Estimates, from a fitted model

For each compound: ML-estimated formation energy [eV/atom]; ML-estimated incompressibility [GPa]; ML-estimated heat conductivity [W/(m K)]; ML-estimated Young modulus [GPa]; ML-estimated Debye temperature θ_D [K]
TlZnS2 [I-42d, tetragonal]: -0.59 48.6 1.64 55 212
TeP2: -0.05 27.2 5.6 48.1 237
BaBeGeO4: -2.8 94 3.48 122 428
Cu3Ge3C: 0.19 103 21.2 118 325
GdSb3As2: -0.52 57 5.6 73 224
NaNiS [I4/mmm, tetragonal]: -0.76 47.5 10.0 62 300
RbAsO3: -1.8 28.2 2.18 37.4 256
Ni2I: -0.15 53 14.2 53 193